A machine-learned model estimated all of the following values to approximate the stated functional; they are not calculations or measurements. Some random noise has been added.

Going by ML-estimated HSE06, the binding energy (energy released when two neutral defects form a neutral pair) for an extra Hf atom on the monolayer with an extra Zn atom on the monolayer as its nearest neighbour in monolayer molybdenum ditelluride should be 2.08 eV.
In ML-estimated HSE06, the pair binding energy (energy released on pairing) for neutral defects associated with the Ti_{i}–Ta_{i} center in cassiterite (SnO2) is -0.7 eV.
The binding energy E_b (neutral pair from neutral constituents, positive = bound) for Mo at the Sn position paired with an interstitial N atom (Mo_{Sn}–Nᵢ) in rutile tin dioxide (P4₂/mnm, #136), according to ML-estimated HSE06, is about 2.0 eV.
For Br on N's site next to Se on N's site in h-BN (P63/mmc), the ML-estimated HSE06 pairing energy for neutral defects (positive means attraction) is 2.68 eV.
Turning to Zr on Al's site next to interstitial Pt in theta-Al2O3 (C2/m), the ML-estimated HSE06 E_bind for neutral defects (positive if bound) amounts to 1.71 eV.
For a defect pair of Mn in an interstitial position and Pt in an interstitial position in cuprite Cu$_{2}$O, we find the ML-estimated HSE06 binding energy of the complex (neutral defects, > 0 is attractive) to be about 2.2 eV.
Entry for the Li_Cu–H_i center in cuprite Cu2O: ML-estimated HSE06 pairing energy (isolated defects minus complex) for neutral pair from neutral constituents = 1.4 eV.
Here the complex binding energy (energy cost of separating the pair) for neutral defects for a manganese substitutional on zinc next to cobalt in an interstitial position in B4 ZnO is given by ML-estimated HSE06 as 1.73 eV.
For the pair binding energy (neutral pair from neutral constituents, positive = bound) of the complex formed by a fluorine substitutional on sulfur and a phosphorus substitutional on sulfur in zinc-blende ZnS, ML-estimated HSE06 yields 2.78 eV.
Entry for a complex of Co in an interstitial position and a native O interstitial in antiferrodistortive TiSrO$_3$: ML-estimated HSE06 complex binding energy (isolated defects minus complex) for neutral defects = about 2.46 eV.
According to ML-estimated HSE06, the binding energy (positive if they attract) (between neutral defects) for a complex of substitutional Ag on the Si site and an O interstitial (Ag_Si–Oᵢ) in tetragonal zirconium silicate (I4₁/amd) equals 1.3 eV.
This section concerns the Li adatom and a single Cl atom replacing S side by side in monolayer tungsten disulfide, whose complex binding energy (sum of the two neutral formation energies minus that of the neutral pair) in ML-estimated HSE06 is 0.8 eV.
